Approximate values: calculated results with some random noise added.

The approximate HSE06 migration barrier (along [0 0 1]) for Ag hopping between interstitial positions in β-Si₃N₄ (+1 charge state) is about 0.44 eV.
For Mn migration by the vacancy mechanism in Au (Fm-3m, fcc, on Au's site, paired with a vacancy of Au), the migration barrier (in all three dimensions) expected from approximate r²SCAN is about 1.06 eV.
Next is Br hopping between interstitial positions in bixbyite In₂O₃ (-1 charge state) (remark: In r2SCAN a form with the displaced host atom further from the guest, or the host further rearranged, lies up to 0.3 eV below the lowest compact form), where approximate HSE06 puts the migration barrier (in all three dimensions) at 2.0 eV.
Entry for Sb hopping between interstitial positions in ordered ferroelectric HfZrO₄ (+5 charge state) (remark: The r2SCAN search in the smaller supercell gave a path whose top lies 0.3 eV above this path's highest saddle in that same cell; In r2SCAN the search met a form with two or more host atoms on other elements' sites, 2.4 eV under the path's top): approximate r²SCAN migration barrier (within the (0 1 0) plane) = about 2.8 eV.
With approximate r²SCAN, the migration barrier (in all three dimensions) for diffusion of the Fe_Ga-Va_Ga complex in zinc-blende GaSb (-3 charge state, unpaired electrons: 5) is about 1.6 eV.
At the approximate HSE06 level, the migration barrier (in all three dimensions) for Mg hopping between interstitial positions in diamond-cubic Ge (+2 charge state) is about 0.7 eV.
The migration barrier (along [0 0 1]) for Fe hopping between interstitial positions in polar orthorhombic HfO₂ (+3 charge state, unpaired electrons: 1) (remark: If the spin changes on the way, to 5 unpaired electrons, the barrier in r2SCAN could be as low as 2.20 eV; If the spin changes on the way, to 5 unpaired electrons, the barrier in HSE06 could be as low as 2.04 eV; If the spin changes on the way, to 3 unpaired electrons, the barrier in r2SCAN in the smaller cell could be as low as 2.30 eV), according to approximate r²SCAN, is 3.11 eV.
The entry for H hopping between interstitial positions in ordered zinc-blende SiGe (+1 charge state) records the approximate r²SCAN migration barrier (in all three dimensions) as 0.64 eV.
The short answer is that the approximate HSE06 migration barrier (in all three dimensions) for Mn hopping between interstitial positions in bixbyite Sc₂O₃ (+2 charge state, unpaired electrons: 5) is about 0.87 eV.
